| crystal | theory | remark | work of separation per unit area [J/m²] |
|---|---|---|---|
| calcium (100)/strontium sulfide (100) junction | ML-r²SCAN+rVV10 | this method failed a lab check | 0.53 |
| Fm-3m LiCl(100) on Cmcm Sr2Ta2O7(010) | ML-r²SCAN+rVV10 | this method failed a lab check | 0.62 |
| titanium nitride (100)/copper gallium sulfide (101) junction | ML-r²SCAN+rVV10 | this method failed a lab check | 0.84 |
| tantalum arsenide (103)/gallium arsenide (100) junction, lattice match 4 | ML-r²SCAN+rVV10 | this method failed a lab check | 1.31 |
| Fm-3m NaBr(100) on P63/mmc Ru(10-10) | ML-r²SCAN+rVV10 | this method failed a lab check | 0.90 |
| tantalum(V) nitride (001)/rhombohedral molybdenum disulfide (0001) junction | ML-r²SCAN+rVV10 | this method failed a lab check | 0.59 |
| Pm-3m RuAl(110) on Fm-3m SrS(100), fit 2 | ML-r²SCAN+rVV10 | this method failed a lab check | 1.09 |
| Fm-3m VH2(110) on I4/mcm Ba3SiO5(112), fit 2 | ML-r²SCAN+rVV10 | this method failed a lab check | 0.86 |
| Nb5N6 (0001)/Bi2In4S9 (001) junction | ML-r²SCAN+rVV10 | this method failed a lab check | 1.86 |
| Ca4As2O (001)/indium disilicate (110) junction | ML-r²SCAN+rVV10 | this method failed a lab check | 1.26 |
| argon (100)/indium niobate (010) junction | ML-r²SCAN+rVV10 | this method failed a lab check | 0.15 |
| CsCuO (110)/trigonal germanium dioxide (10-10) junction | ML-r²SCAN+rVV10 | this method failed a lab check | 0.83 |
| cobalt monosilicide (100)/strontium chloride (111) junction | ML-r²SCAN+rVV10 | this method failed a lab check | 0.52 |
| OsAl2 (001)/boron suboxide (0001) junction | ML-r²SCAN+rVV10 | this method failed a lab check | 3.59 |
| Pm-3m ScPt(110) on Imma MgB7(010) | ML-r²SCAN+rVV10 | this method failed a lab check | 2.49 |
| osmium diantimonide (110)/dirhodium phosphide (111) junction | ML-r²SCAN+rVV10 | this method failed a lab check | 2.07 |
| I4/mmm WSi2(110) on R-3m RbErS2(10-14), fit 2 | ML-r²SCAN+rVV10 | this method failed a lab check | 0.94 |
| Fd-3m ScNi2(100) on Imma Zn2SnO4(101) [spinel (111)] | ML-r²SCAN+rVV10 | this method failed a lab check | 3.42 |
| lithium fluoride (100)/CuAu3 (111) junction | ML-r²SCAN+rVV10 | this method failed a lab check | 0.46 |
| Y6WO12 (10-11)/AlGaN2 (010) [wurtzite (10-10)] junction | ML-r²SCAN+rVV10 | this method failed a lab check | 1.75 |
| magnesium germanide (110)/lanthanum zirconate (110) junction | ML-r²SCAN+rVV10 | this method failed a lab check | 0.81 |
| SmRh (100)/calcium zirconate (001) junction, lattice match 2 | ML-r²SCAN+rVV10 | this method failed a lab check | 1.85 |
| I41/amd Sn(100) on P-3m1 SiTe2(01-11) | ML-r²SCAN+rVV10 | this method failed a lab check | 0.61 |
| Pm-3m HoHg(100) on P63/mmc AlTi4N3(0001) | ML-r²SCAN+rVV10 | this method failed a lab check | 3.43 |